Surrogate-model predictions for real and hypothetical materials

ML-DFT-r2SCAN run on amorphous SiO2/HfO2 stack with an oxide layer whose cations are 75% scandium and 25% cesium (remark: a learned potential made the glass; this method failed a lab check; the HfO2 is largely crystalline) finished: ΔVt = -0.625 V
ML-DFT-r2SCAN run on amorphous SiO2/HfO2 stack with an oxide layer whose cations are 75% scandium and 25% indium (remark: a learned potential made the glass; this method failed a lab check; the HfO2 is largely crystalline) finished: ΔVt = -0.115 V
ML-DFT-HSE06 run on NbCo6Cu7 (C2/m) finished: estimated bandgap energy = 0.00 eV
ML-DFT-r2SCAN run on Mn4Ag (P2_13), (210)-oriented surface finished: E_vac − EF = 4.00 eV
ML-DFT-r2SCAN run on SrNi2N2 (I4/mmm), (103)-oriented surface finished: surface energy σ = 0.80 J/m2
ML-DFT-r2SCAN run on Ba15CaCu16O24 (Cm), at 300 K finished: isotopically pure κph = 1.66 W m⁻¹ K⁻¹
ML-DFT-HSE06 run on Sr2LaYO5 (P4/mmm) finished: estimated bandgap energy = 3.55 eV
ML-DFT-r2SCAN run on ZrTaOs (P4/nmm), (110) surface finished: E_vac − EF = 4.35 eV